Surrogate-model predictions for possibly hypothetical materials (not first-principles results):

We ran ML-hybrid DFT (HSE06) on Nb on Zr's site in Ba2Zr7O16 in R-3 (remark: further charges may be stable) and found that its (0/1-) acceptor level below the conduction band is 0.75 eV. We ran ML-r²SCAN with HSE06 band edges on a nickel-for-zinc substitution in tetragonal zinc tin arsenide (ZnSnAs₂) in I4̄2d (remark: further charges may be stable) and found that its (0/1-) acceptor level below the conduction band is 0.23 eV. When a fluorine-for-sulfur substitution in triclinic gallium(III) sulfide (Ga₂S₃) in P1̄ is calculated with ML-DD-RSH-CAM (remark: further charges may be stable), the (0/1-) acceptor level below the conduction band is 1.18 eV. When a zirconium-for-barium substitution in orthorhombic barium stannate (BaSnO₃) in Pnma is calculated with ML-hybrid DFT (HSE06) (remark: further charges may be stable), the (0/1-) acceptor level below the conduction band is 0.01 eV. When a zinc-for-scandium substitution in orthorhombic scandium(III) telluride (Sc₂Te₃) in Fddd is calculated with ML-hybrid DFT (HSE06) (remark: further charges may be stable), the (0/1-) acceptor level below the conduction band is 0.62 eV. We ran ML-hybrid DFT (HSE06) on a magnesium-for-gallium substitution in rhombohedral GaBaAsS in R3m (remark: further charges may be stable) and found that its (0/1-) acceptor level below the conduction band is 0.95 eV. We ran ML-hybrid DFT (HSE06) on Si on B's site in Mg3BN3 in P4/mmm (remark: further charges may be stable) and found that its (0/1-) acceptor level below the conduction band is 0.71 eV. We ran ML-r²SCAN with HSE06 band edges on Pt vacancy in MgSi2PtO6 in Cmmm (remark: further charges may be stable) and found that its (0/1-) acceptor level below the conduction band is 3.03 eV. When a nitrogen-for-sulfur substitution in tetragonal Al₂GeS in P4̄m2 is calculated with ML-hybrid DFT (HSE06) (remark: further charges may be stable), the (0/1-) acceptor level below the conduction band is 1.06 eV. We ran ML-DD-RSH-CAM on a cobalt-for-tellurium substitution in hexagonal gallium telluride (GaTe) in P6₃/mmc (remark: further charges may be stable) and found that its (0/1-) acceptor level below the conduction band is 0.79 eV. We ran ML-r²SCAN+rVV10 with HSE06 band edges on a fluorine-for-selenium substitution in hexagonal OsSeS in P6₃mc (remark: further charges may be stable) and found that its (0/1-) acceptor level below the conduction band is 0.12 eV. We ran ML-r²SCAN+rVV10 with HSE06 band edges on As on Se's site in WSe2 in R3m (remark: further charges may be stable) and found that its (0/1-) acceptor level below the conduction band is 1.41 eV. When a bromine-for-selenium substitution in trigonal Pt₂TlSe₃ in P3̄m1 is calculated with ML-r²SCAN with HSE06 band edges (remark: further charges may be stable), the (0/1-) acceptor level below the conduction band is 0.03 eV. We ran ML-hybrid DFT (HSE06) on a silicon-for-phosphorus substitution in orthorhombic Sr₃P₄ in Fdd2 (remark: further charges may be stable) and found that its (0/1-) acceptor level below the conduction band is 0.64 eV. We ran ML-r²SCAN with HSE06 band edges on O on P's site in CoGe3P2 in P1 (remark: further charges may be stable) and found that its (0/1-) acceptor level below the conduction band is 0.25 eV. When Mg on In's site in InGa7N8 in Cm is calculated with ML-hybrid DFT (HSE06) (remark: further charges may be stable), the (0/1-) acceptor level below the conduction band is 2.54 eV. We ran ML-r²SCAN with HSE06 band edges on a phosphorus self-interstitial in chalcopyrite Ga₀.₅Al₀.₅P (remark: further charges may be stable) and found that its (0/1-) acceptor level below the conduction band is 0.88 eV. When an oxygen-on-tungsten antisite defect in trigonal WSeO in P3̄m1 is calculated with ML-hybrid DFT (HSE06) (remark: further charges may be stable), the (0/1-) acceptor level below the conduction band is 0.70 eV. We ran ML-hybrid DFT (HSE06) on Tb on Mg's site in SrMg2PN in P-3m1 (remark: further charges may be stable; 4f levels left out) and found that its (0/1-) acceptor level below the conduction band is 0.01 eV. When an arsenic-for-sulfur substitution in tetragonal silver aluminium sulfide (AgAlS₂) in I4̄2d is calculated with ML-r²SCAN with HSE06 band edges (remark: further charges may be stable), the (0/1-) acceptor level below the conduction band is 1.52 eV. We ran ML-r²SCAN with HSE06 band edges on a vacancy on the strontium sublattice in orthorhombic SnSr₂ in Pnma (remark: further charges may be stable) and found that its (0/1-) acceptor level below the conduction band is 0.60 eV. We ran ML-r²SCAN+rVV10 with HSE06 band edges on a vacancy on the sodium sublattice in monoclinic PuMgNa₂S₄ in P2/m (remark: further charges may be stable) and found that its (0/1-) acceptor level below the conduction band is 1.62 eV. We ran ML-DD-RSH-CAM on a vacancy on the oxygen sublattice in monoclinic GaYCaGeO₆ in Pm (remark: further charges may be stable) and found that its (0/1-) acceptor level below the conduction band is 0.62 eV. We ran ML-r²SCAN with HSE06 band edges on a fluorine-for-sulfur substitution in cubic Mg₄P₆N₁₂S in I4̄3m (remark: further charges may be stable) and found that its (0/1-) acceptor level below the conduction band is 2.02 eV.